Crystal  Theory  VBO (RbAlF$_4$ relative to GeS) [eV]
tetragonal RbAlF$_4$ (100) on an orthorhombic GeS (100) substrate  ML-r²SCAN+rVV10 with HSE06 band edges  -4.82